Mg₂BiSb₃ (Cc) was studied in ML-r2SCAN+rVV10, where its bulk modulus K equals 37.6 GPa.

Within an ML model of a dielectric-dependent hybrid+SOC, the NaNbO₃/SrZrₓTi₁₋ₓO₃ (x = 0.25) heterojunction, strained to KTaO₃ (001) (remark: this method failed a lab check) is found to have a conduction band offset (SrZr₀.₂₅Ti₀.₇₅O₃ relative to NaNbO₃) of 0.46 eV.

Within ML-r2SCAN+rVV10, Pb(111) on AlF3(10−10) (rhombohedral trifluoride structure) (remark: this method failed a lab check) is found to have an ideal work of separation of 0.19 J/m².

a film of Ca₃Au on 4H-SiC (0001) was studied in ML-r2SCAN with HSE06 band edges (remark: this method failed a lab check), where its electron barrier height equals 1.17 eV.

Within ML-r2SCAN, the Mg₂(ScO₃)F (210) surface (Pnma) is found to have an ionisation energy of 5.69 eV.

Within ML-r2SCAN+rVV10, P₂TeSe₂ (R3̄m) is found to have a shear modulus of elasticity of 25.6 GPa.

Within ML-r2SCAN, RbPrCr₂O₈ (P3̄m1) is found to have an electron band mass of 2.39 m₀.

CuZnAl₂ (R3̄m) was studied in ML-r2SCAN, where its plasma frequency equals 7.67 eV.

the Ir/InₓGa₁₋ₓP (x = 0.375) heterojunction, strained to Ge (110) was studied in ML-HSE06+SOC (remark: this method failed a lab check), where its conduction band offset (In₀.₃₇₅Ga₀.₆₂₅P relative to Ir) equals 0.10 eV.

Within ML-HSE06, AlHf₆N₄ (Cmcm) is found to have a predicted band-gap energy of 0.00 eV.

Ga₃Ge₂Sb₂ (R3) was studied in ML-r2SCAN, where its E_f equals -0.04 eV/atom.

PdBiSb (P4/nmm) was studied in ML-r2SCAN+rVV10, where its plasma frequency equals 4.98 eV.